Estimated by a model fitted to DFT

B2 NdHg(111) deposited on full-Heusler Co2FeAl(111) / ML-r2SCAN+rVV10 / work of separation per unit area 3.11 J/m^2
P-Ti3AlC(100) deposited on marcasite-type NiSb2(101) / ML-r2SCAN+rVV10 / work of separation per unit area 2.24 J/m^2